Surrogate-model predictions

Within surrogate HSE06, chlorine replacing a carbon atom next to a beryllium atom at an interstitial site in 4H-SiC (remark: shallow levels aren't counted) is found to have a ε(+5/+3) measured down from the conduction band edge of 2.71 eV.
Within surrogate HSE06, the Se_N-F_i pair in Si2N2O (Cmc21) is found to have an energy lowering upon pairing, Se_N(+1) + F_i(-1) → Se_N–F_i(0) of 1.52 eV.